Estimates for ideal, clean interfaces

surrogate r²SCAN+rVV10 gives a K2SO4(001) (Pnma)/Sr3V2O8(01-12) (R-3m) stack an ideal work of separation (W_sep) of 0.63 J/m².
surrogate r²SCAN+rVV10 gives Pm-3m YAg(110) on P6/mmm TaB2(10-12) an ideal work of separation (W_sep) of 3.34 J/m².
surrogate r²SCAN+rVV10 predicts that a ZnSe2(110) (Pa-3)/BaTiO3(210) (P4mm) stack has an ideal work of separation (W_sep) of 0.65 J/m².
surrogate r²SCAN+rVV10 gives a GaF3(11-20) (R-3c)/SrCl2(111) (Fm-3m) stack an ideal work of separation (W_sep) of 0.51 J/m².
surrogate r²SCAN+rVV10 predicts that a Pb(001) coating on lithium niobate-type LiTaO3(11−20) (remark: this method failed a lab check: a work of adhesion's change between two substrates) has a separation work of 0.45 J/m².
surrogate r²SCAN+rVV10 predicts that a Sc(0001) coating on β-YF3-type YF3(111) (remark: this method failed a lab check: a work of adhesion's change between two substrates) has a separation work of 1.22 J/m².
surrogate r²SCAN+rVV10 gives a Co(10-11) (P63/mmc)/Na(111) (Im-3m) stack an ideal work of separation (W_sep) of 1.49 J/m².
surrogate r²SCAN+rVV10 gives an YCu5(10-10) (P6/mmm)/NbSi2(0001) (P6222) stack an ideal work of separation (W_sep) of 3.31 J/m².